Neural-network predictions for possibly hypothetical materials (not calculations).

In0.6875Al0.3125As0.8125P0.1875/SiGe (43.75% Ge) interface, pseudomorphic on Zn0.625Mg0.375Se(001) / ML-HSE06 + spin-orbit coupling (remark: this method failed a lab check) / electron barrier from the first layer into the second -0.17 eV
K2GeSe2 in P2_1/m / ML-r2SCAN+rVV10 / energy of formation -1.00 eV/atom
LaScCo2Sn2C in Cmm2 / ML-DFT-r2SCAN / bulk modulus 96 GPa
Cs3Re2OBr10 in I4/mmm / ML-r2SCAN+rVV10 / energy of formation -1.21 eV/atom
SrAgAl2 (001) in Cmcm / ML-DFT-r2SCAN / surface energy 0.97 J/m2
V2Zn4InBiO12 (10-10) in P3 / ML-RPBE / adsorption energy of N by RPBE 2.40 eV
La6BiP2S3 in C2/m / ML-r2SCAN+rVV10 / bulk modulus 76 GPa
CaTiTeO6 in P312, Ir on Ti's site / ML-DD-RSH-CAM (remark: further charges may be stable) / transition level above valence band (0/-1) 4.25 eV